Surrogate-model predictions

monoclinic ZrO2 (P21/c), Ba on Zr's site next to W on Zr's site
functional: surrogate HSE06
remark: shallow levels aren't counted
transition level above valence band (-1/-2): 3.99 eV

bixbyite In2O3 (Ia-3), Re on In's site next to S on O's site
functional: ML-predicted HSE06
remark: shallow levels aren't counted
transition level above valence band (+6/+4): 0.57 eV